Surrogate-model predictions

PdGe(011)/Ta₂O₅(100) stack | ML-r2SCAN+rVV10 (remark: this method failed a lab check: work of separation) | work of separation: 0.69 J/m²
Ba₂PbO₄(112)/Ba₃P₄(010) stack | ML-r2SCAN+rVV10 | work of separation: 1.35 J/m²